Surrogate-model predictions

monoclinic HfO2, B on the Hf site next to the O vacancy by surrogate HSE06 => neutral complex dissociation energy 4.14 eV
wurtzite AlN, Zn_Al-Zn_Al pair by surrogate HSE06 => binding energy (positive if they attract) (Zn_Al(0) + Zn_Al(0) → Zn_Al–Zn_Al(0)) 0.17 eV
InGaZnO4 (P2/m), N at a site normally held by O with Sc at a site normally held by Zn as its nearest neighbour, an ordered alloy by estimated HSE06 => energy lowering upon pairing, N_O(+4) + Sc_Zn(+1) → N_O–Sc_Zn(+5) -1.9 eV
zinc-blende CdTe, nitrogen substituting for tellurium beside an As_Te substitution by surrogate HSE06 => binding energy of the neutral pair 0.79 eV
zinc-blende GaP (F-43m), C_i interstitial paired with a Mn interstitial by ML-predicted HSE06 => binding energy for E_F pinned at the valence band's top 0.38 eV
4H-SiC (P63mc), Al_Si-Pt_Si pair by ML-predicted HSE06 => binding energy (positive if they attract) (between neutral defects) 0.73 eV
SiGe, ordered as zinc blende (the real alloy is random), complex of a Co_i interstitial and a Na_i interstitial by ML-predicted HSE06 => binding energy, neutral complex from neutral partners 0.23 eV
monoclinic ZrO2 (P21/c), Li on Zr's site next to Ta on Zr's site by surrogate HSE06 => binding energy for all-neutral constituents 3.84 eV
bixbyite In2O3, complex of Ge substituting for In and Li substituting for In by estimated HSE06 => binding energy of the +1 complex 0.49 eV
rhombohedral LaAlO3, K on La's site next to Mg on Al's site by estimated HSE06 => binding energy with the Fermi level at the valence band's top 0.35 eV
α-quartz SiO2 (P3221), complex of a single Sc atom replacing Si and a single Sc atom replacing Si at nearest-neighbour separation by ML-HSE06 => binding energy (positive if they attract) (Sc_Si(0) + Sc_Si(+1) → Sc_Si–Sc_Si(+1)) 1.4 eV
Hf0.5Zr0.5O2 in hafnia's polar orthorhombic form, with Hf and Zr in alternate (001) planes, Zr vacancy and Zn substituting for Zr on neighbouring sites by ML-predicted HSE06 => energy lowering upon pairing, Zn_Zr(-2) + v_Zr(0) → Zn_Zr–v_Zr(-2) 0.8 eV